Cr2TiN2 (C2/m); ML-DFT-r2SCAN; energy of the lowest plasmon mode: 12.9 eV
Ti4ZnSnN2 (P-6m2); ML-DFT-r2SCAN; energy of the lowest plasmon mode: 14.8 eV
RuSn5As4 (I4/mmm); ML-DFT-r2SCAN; energy of the lowest plasmon mode: 16.3 eV
Mn3Ge (Pm-3n); ML-DFT-r2SCAN; energy of the lowest plasmon mode: 17.8 eV
La3Sc3Tl3Au3Cl4 (P21/m); ML-r²SCAN+rVV10; energy of the lowest plasmon mode: 11.5 eV
HfRhSi (P-3); ML-DFT-r2SCAN; energy of the lowest plasmon mode: 20.0 eV
Ni2HfAl (Fm-3m); ML-DFT-r2SCAN; energy of the lowest plasmon mode: 16.4 eV
Ca2Ni3PtGa4 (P-4m2); ML-DFT-r2SCAN; energy of the lowest plasmon mode: 13.4 eV